At the ML-r²SCAN level, the Ga–Rh antisite pair in Li2GaRhTi2O8 in P43212, No. 96 (charge: 0) shows an antisite pair formation energy (nearby sites) of -0.05 eV.